amorphous Ni70B30 by ML-r²SCAN (remark: a learned potential made the glass; the modulus is about 15% above a fully relaxed glass's) → Young's modulus 149 GPa
AlTlInCo₂F₁₀ (P312, No. 149), evaluated at temperature T = 300 K by ML-r2SCAN+U → isotopically pure lattice thermal conductivity 0.86 W/mK
Mn3Cu9Zr (P1), (01-2) surface by ML-r²SCAN → specific surface energy 1.74 J/m²
Br₂MgPt₃Sn₄ (I4/mmm, No. 139) by ML-r²SCAN → intraband plasma frequency 3.69 eV
a-ZrOxNy (O:N = 74:26) by ML-r2SCAN+rVV10 (remark: a learned potential made the glass) → Young's modulus 148 GPa
TcFeRuSi (F-43m), (211) surface by ML-r²SCAN → specific surface energy 2.53 J/m²
1L GeS on a Pd(110) electrode by ML-r2SCAN+rVV10 → unrelaxed W_sep 3.46 J/m²
Sm₂RhSi (Amm2, No. 38), Si–Rh antisite pair, charge: 0 by ML-r²SCAN → energy required to interchange two atoms on nearby lattice sites 0.81 eV
BaAuGa2 (Cmcm) by ML-r²SCAN → estimated band gap 0.00 eV
SrGd₃Sc₄O₁₂ (Pm, No. 6) by ML-r²SCAN → estimated band gap 0.00 eV
CoAgGa (10-12) surface (P6₃/mmc, No. 194) by ML-r²SCAN → workfunction 4.47 eV
bilayer V2NS2 by ML-r2SCAN+rVV10 (remark: this method failed a lab check) → interlayer separation energy 0.373 J/m²
InGaS3 (Cmc21), O on S's site, in the growth that favours it most by ML-r2SCAN+rVV10 with HSE06 band edges (remark: further charges may be stable) → defect formation enthalpy with the Fermi energy at midgap 0.61 eV
amorphous Si76Cr24 oxynitride with 45% N by ML-r2SCAN with HSE06's shift (remark: a learned potential made the glass; this method failed a lab check) → estimated optical gap E_opt from Tauc extrapolation 3.73 eV
Hf₂Ta₂V₄Sb₂N₅ (P-3m1, No. 164) by ML-r²SCAN → E_f -1.07 eV atom⁻¹
Si₂Pt₂CF₁₂ (100) surface (P-4, No. 81) by ML-r²SCAN → valence band maximum below the vacuum level 8.43 eV
GeLaMnTe (P4/mmm, No. 123) by ML-r2SCAN+rVV10 → modulus of rigidity (G) 35.1 GPa
chalcopyrite GaAlN₂, substitutional C impurity at the Ga site by ML-HSE (remark: further charges may be stable) → (+/0) thermodynamic transition level above the valence band edge 3.49 eV
Ta host with K solute at T = 550 K by ML-r²SCAN → free energy of grain boundary segregation -1.77 eV
HfSi₂O₆ (Pbcn, No. 60) by ML-r²SCAN (remark: without LO-TO splitting) → highest phonon wavenumber at q = 0 (without LO–TO splitting) 1125 cm⁻¹
CsCl-type PrCd(110) deposited on rhombohedral CuAlO₂(01-12) by ML-r2SCAN+rVV10 with HSE06 band edges (remark: this method failed a lab check; 4f levels left out) → n-type Schottky barrier 1.09 eV
Ti₃Ga/AlGaN₂(0001) contact by ML-r²SCAN → interface energy -1.61 J/m²
CdZn2AlS4 (I-4) by ML-r2SCAN, quasi-harmonic to first order → mean linear thermal expansion coefficient at 300 K from r2SCAN 8.5 ×10⁻⁶ K⁻¹
SrCuAs₂ (Cmcm, No. 63) by ML-r²SCAN → modulus of rigidity (G) 29.7 GPa